A fitted model's guesses for real and hypothetical materials.

We ran ML-HSE on NbCs3Te2S2 (space group Fmm2, No. 42) and found that its estimated band gap is 2.39 eV.